Task: estimate the ML-r2SCAN+rVV10 result for amorphous Se₆₁Sb₂₂B₁₇ (remark: a learned potential made the glass).
Answer: per-atom formation energy -0.26 eV atom⁻¹